{"compound": "Rb2VOF5", "space_group": "Imm2", "method": "ML-r2SCAN+U and HSE06", "refr. index": 1.453}
{"compound": "K2ZnSb(SH)S3", "space_group": "P-1", "method": "ML-r2SCAN", "refr. index": 2.03}